Task: estimate the ML-RPBE result for InHf2GeBi2(0001) surface in P63/mmc, no. 194.
Answer: adsorption energy of H by RPBE 0.1 eV

Q: What does an ML model of the study of adsorption in HSE06+D4 (starting from r²SCAN's structures) give for Tm2O2Te(301) surface in I4/mmm, no. 139?
A: The adsorption energy of H by HSE06+D4 is 0.4 eV.

Task: estimate the ML-RPBE result for the (100) surface of Zr2FeRh in P4/mmm.
Answer: adsorption energy of N by RPBE -2.0 eV

Task: estimate the ML model of the study of adsorption in HSE06 (starting from r²SCAN's structures) result for NaHf2C4Nb4N11(0001) surface in P-3m1, no. 164.
Answer: adsorption energy of H by HSE06 -0.1 eV

Q: What does an ML model of the study of adsorption in HSE06 (starting from r²SCAN's structures) give for NaV8S10(111) surface in Pmm2, no. 25?
A: The adsorption energy of H by HSE06 is -0.7 eV.

Q: What does ML-RPBE give for Co2RuIr(114) surface in I-4m2, no. 119?
A: The adsorption energy of O by RPBE is 0.1 eV.

Q: What does an ML model of the study of adsorption in HSE06 (starting from r²SCAN's structures) give for the (1-10) surface of In2Pd6Al3 in P-1?
A: The adsorption energy of O by HSE06 is -0.3 eV.

Task: estimate the ML-DFT-r2SCAN result for FeIr3(0001) surface in P63/mmc, no. 194.
Answer: adsorption energy of N by r2SCAN -0.7 eV

Q: What does an ML model of the study of adsorption in HSE06+D4 (starting from r²SCAN+rVV10's structures) give for KTi2OsO6(101) surface in P4mm, no. 99?
A: The adsorption energy of CO by HSE06+D4 is -2.3 eV.

Q: What does an ML model of the study of adsorption in HSE06+D4 (starting from r²SCAN+rVV10's structures) give for CrMnAs(111) surface in F-43m, no. 216?
A: The adsorption energy of H by HSE06+D4 is -0.6 eV.

Task: estimate the ML model of the study of adsorption in HSE06+D4 (starting from r²SCAN+rVV10's structures) result for YNi10Cu18Zn3(111) surface in Pmm2, no. 25.
Answer: adsorption energy of O by HSE06+D4 -0.4 eV

Q: What does ML-RPBE give for MgCuH(001) surface in P4/nmm, no. 129?
A: The adsorption energy of N by RPBE is 0.4 eV.

Q: What does ML-RPBE give for Sr3Au5(11-21) surface in P-62m, no. 189?
A: The adsorption energy of O by RPBE is -0.1 eV.

Q: What does ML-DFT-r2SCAN give for CaPu3B8(10-11) surface in P6/mmm, no. 191?
A: The adsorption energy of F by r2SCAN is -2.6 eV.

Q: What does ML-RPBE give for HfY3N4(201) surface in Cmmm, no. 65?
A: The adsorption energy of O by RPBE is -0.4 eV.

Task: estimate the ML model of the study of adsorption in HSE06+D4 (starting from r²SCAN's structures) result for VCoPt2(001) surface in Cmcm, no. 63.
Answer: adsorption energy of H2O by HSE06+D4 -0.9 eV

Q: What does an ML model of the study of adsorption in HSE06 (starting from r²SCAN's structures) give for Ag2TiCo(110) surface in Pnma, no. 62?
A: The adsorption energy of F by HSE06 is -1.7 eV.

Q: What does ML-DFT-r2SCAN give for the (111) surface of Sc3Ir in Pm-3m?
A: The adsorption energy of NH3 by r2SCAN is -1.1 eV.

Task: estimate the ML-RPBE result for Sr2In2O7(110) surface in Fd-3m, no. 227.
Answer: adsorption energy of Cl by RPBE -0.8 eV

Q: What does ML-DFT-r2SCAN give for the (110) surface of Pd2Ga in Pnnm?
A: The adsorption energy of CO by r2SCAN is -1.3 eV.

Q: What does ML-DFT-r2SCAN give for LiRuGaBi(100) surface in F-43m, no. 216?
A: The adsorption energy of H by r2SCAN is -0.4 eV.

Task: estimate the ML model of the study of adsorption in HSE06+D4 (starting from r²SCAN+rVV10's structures) result for the (100) surface of Cd3BeTe4 in P-43m.
Answer: adsorption energy of O by HSE06+D4 1.1 eV

Q: What does ML-DFT-r2SCAN give for the (100) surface of KGa3Ge in I4mm?
A: The adsorption energy of O by r2SCAN is -0.9 eV.

Q: What does ML-RPBE give for UTi2S(10-10) surface in P-3m1, no. 164?
A: The adsorption energy of OH by RPBE is -1.9 eV.